Estimates, from a fitted model

# ML-estimated highest zone-centre phonon frequency [cm⁻¹]; ML-estimated Young's modulus [GPa]; ML-estimated Debye temperature Θ_D [kelvin]; ML-estimated melting point [K]; ML-estimated thermal conductivity [W/m·K]
CoH4C4N6 (Pbca) | 3760 31.5 331 484 3.2
Al2FeS4 | 510 78 366 1482 2.8
In2NiSe4 | 265 44.6 184 1171 2.4
Na$_{0.9}$Li$_{0.1}$O$_2$ (Pnnm) | 1160 37.5 358 624 1.9
Cs7RbAu8 | 85.9 20.1 110 791 1.0
Sr3Co10O17 | 715 159 425 1633 3.8
Mg$_2$As$_{0.26}$P$_{1.74}$O$_7$ | 1224 159 667 1463 3.7
Sb$_{16}$Se$_7$ | 187 54 198 855 1.2
Ru$_2$Si$_2$Yb | 431 177 313 2037 17
O$_3$Sn$_2$ | 709 68 286 1141 6.1
LuMg$_6$O$_{25}$V$_7$ | 984 116 494 1428 2.8
LiC11.4N0.6 (P6/mmm) | 1781 186 774 1752 55
Zn$_{0.2}$Cd$_{0.8}$Cr$_2$O$_4$ | 675 167 473 2183 6.7
Si$_{0.948}$Al$_{0.064}$O$_2$H$_{0.0072}$F$_{0.0108}$ | 1216 111 630 1514 5.3
Rb$_{2.7}$K$_{0.3}$LaBr$_6$ | 175 16.1 129 924 0.57
In$_2$Mg$_3$S$_2$ | 316 64 282 1129 12